Surrogate-model predictions

Formula	Space group	Case	Theory	Result
zinc-blende InP	-	diffusing He interstitials carrying total charge 0	ML-predicted r2SCAN	migration barrier 0.84 eV
HfSiO4	-	B on interstitial sites carrying total charge +1, zircon-type	ML-HSE06	energy barrier for diffusion (excluding formation) 1.19 eV
ZnTe	-	N on interstitial sites in charge state -3, zinc-blende	ML-r2SCAN	migration barrier 1.49 eV
ZnS	-	La interstitial, q = +3, zinc-blende	ML-estimated r2SCAN	migration barrier 1.33 eV
GaP	F-43m	interstitial Co atom in the +1 charge state, zinc-blende	ML-estimated HSE06	activation energy for migration 0.73 eV
fluorite-type NiSi2	-	substitutional I on the Ni sublattice diffusing with a Ni vacancy	ML-r2SCAN	diffusion barrier 3.22 eV
TaC	Fm-3m	Ca(C) diffusing via V(C), rock-salt	estimated r2SCAN	kinetic barrier to long-range diffusion 3.96 eV
monoclinic HfO2	-	O-site N with an adjacent O vacancy with charge -1	ML-predicted r2SCAN	hopping barrier for long-range diffusion 3.03 eV
ZrO2	-	0 state of interstitially diffusing Co, monoclinic	estimated HSE06	migration barrier 2.04 eV
SiO2	-	diffusing Y interstitials, q = +3, α-quartz	surrogate r2SCAN	activation energy for migration 0.49 eV
GeO2	-	interstitial Mn carrying total charge +4, α-quartz	estimated r2SCAN	kinetic barrier to long-range diffusion 0.88 eV
CdTe	-	vacancy-mediated N_Te (V_Te partner) in the +1 charge state, zinc-blende	ML-r2SCAN	migration energy 1.53 eV
CaF2	-	+1 state of mobile interstitial In, fluorite-type	ML-r2SCAN	migration barrier 1.16 eV
Ge	-	vacancy-mediated Ba_Ge (V_Ge partner) carrying total charge +2, diamond-cubic	ML-estimated HSE06	migration barrier 2.31 eV
C	-	interstitial Re atoms in charge state +1, diamond-cubic	ML-r2SCAN	migration barrier 3.74 eV
SrTiO3	-	I_i in the +3 charge state, tetragonal	surrogate r2SCAN	long-range migration barrier 1.62 eV